Q: What does ML-r2SCAN give for Ge4Mg7 in No. 187?
A: The minimum plasma energy ħω_p is 1.94 eV.

Q: What does ML-r2SCAN give for CuSiZr2 in No. 109?
A: The ε″ (interband, 1.25 eV) is 26.1.

Q: What does ML-r2SCAN give for Ga7SiCN7 in R3m?
A: The c_V(298 K) is 0.434 J/(g K).

Q: What does ML-r2SCAN+rVV10 give for PtCr3O2 in I4/mmm?
A: The atomization energy per atom is 5.16 eV/atom.

Q: What does ML-r2SCAN + spin-orbit coupling give for lithium metaphosphate in No. 14?
A: The valence-band spin-splitting energy is 0.00 meV.

Q: What does ML-r2SCAN+U give for Co2F7O8P3Rb2 in No. 41?
A: The spacing of the two lowest conduction bands in the spin channel of the CBM is 0.02 eV.

Task: estimate the ML-r2SCAN result for O4SnTi in No. 88.
Answer: I_IR of the strongest band 2503 km/mol

Q: What does ML-r2SCAN give for NiPt3Rh2 in No. 164?
A: The intensity reflection coefficient at 633 nm is 76.3 %.